Machine-learning estimates, not calculations

[ML-estimated r²SCAN+rVV10] film of BeTe(111)B (F-43m) on BaTe3(100) (P-42_1m): interfacial work of separation = 0.4 J m-2
[ML-estimated r²SCAN+rVV10] Pnma SrRuO3(100) on P42/mnm RuO2(100): interfacial work of separation = 2.5 J m-2
[ML-estimated r²SCAN+rVV10] film of Cs2TeBr6(111) (Fm-3m) on AgScSe2(10-10) (P-3m1): interfacial work of separation = 0.3 J m-2
[ML-estimated r²SCAN+rVV10] Pm-3m KZnF3(110) on Pmc21 ScAlN2(110) [wurtzite (10-10)]: interfacial work of separation = 1.5 J m-2
[ML-estimated r²SCAN+rVV10] film of TaO2(100) (P4_2/mnm) on Na2O(111) (Fm-3m) (remark: this method failed a lab check: work of separation): interfacial work of separation = 0.4 J m-2
[ML-estimated r²SCAN+rVV10] P-31m Ta2N(0001) on P63/mmc Nb4AlC3(0001): interfacial work of separation = 5.7 J m-2
[ML-estimated r²SCAN+rVV10] film of SrTa2O6(100) (Pnma) on LaAlO3(11-20) (R-3c): interfacial work of separation = 3.2 J m-2
[ML-estimated r²SCAN+rVV10] film of Ba3Nb2O8(0001) (R-3m) on SnSe(010) (Cmcm): interfacial work of separation = 0.3 J m-2